Estimated by a model fitted to DFT

wurtzite GaN (P63mc), Be–Ga complex (Be_{Ga}–Ga_{i}) | estimated HSE06 (remark: shallow levels aren't counted) | transition level below conduction band (+2/0) 0.26 eV
diamond cubic Si, vanadium on a lattice site adjacent to Ni in an interstitial position | ML-predicted HSE06 | binding energy (positive if they attract) (between neutral defects) 0.3 eV
ordered Hf0.5Zr0.5O2 (Pc), Mg–Zn complex (Mg_{Zr}–Zn_{Zr}), ordered alloy structure | ML-predicted HSE06 | binding energy (positive if they attract) (Fermi level at the conduction band's bottom) -0.59 eV
monoclinic ZrO2, Ta–Ta complex (Ta_{Zr}–Ta_{Zr}) | ML-HSE06 (remark: shallow levels aren't counted) | transition level above valence band (0/-1) 5.19 eV
MgO (Fm-3m), Cl on O's site next to a vacancy of Mg | ML-estimated HSE06 | binding energy (positive if they attract) (Cl_O(+1) + v_Mg(0) → Cl_O–v_Mg(+1)) 1.82 eV
zircon-type HfSiO4, interstitial Nb diffusion, q=+1 | ML-predicted r2SCAN | migration barrier 0.51 eV
Ge-I, S–Ni complex (S_{Ge}–Ni_{i}) | ML-predicted HSE06 (remark: shallow levels aren't counted) | transition level above valence band (+1/0) 0.25 eV
β-Si3N4, Ag–vacancy complex (Ag_{Si}–Va_{Si}) | surrogate HSE06 (remark: shallow levels aren't counted) | transition level above valence band (+1/0) 0.43 eV
3C-SiC, O–Sb complex (O_{Si}–Sb_{Si}) | estimated HSE06 (remark: shallow levels aren't counted) | transition level above valence band (+1/0) 2.14 eV
cubic diamond (C), Cl–Cr complex (Cl_{C}–Cr_{i}) | ML-estimated HSE06 | binding energy (positive if they attract) (between neutral defects) 4.72 eV
bixbyite Y2O3, H–Na complex (H_{i}–Na_{i}) | surrogate HSE06 | binding energy (positive if they attract) (H_i(+1) + Na_i(+1) → H_i–Na_i(+2)) -0.18 eV
ZB GaAs, Ba–Ni complex (Ba_{Ga}–Ni_{i}) | ML-HSE06 | binding energy (positive if they attract) (Ba_Ga(-1) + Ni_i(0) → Ba_Ga–Ni_i(-1)) 0.28 eV